Machine-learning estimates, not calculations

Task: estimate the estimated r2SCAN+rVV10 result for LiGa(110)/AgGaS2(101) (remark: this method failed a lab check: work of separation).
Answer: ideal work of separation 1.3 J/m²